Output of a DFT surrogate for materials that may not exist:

## hexagonal FrRbTb2O4 (space group P-6m2, No. 187)
ML-HSE06 results
remark: 4f levels left out
estimated band-gap energy: 4.38 eV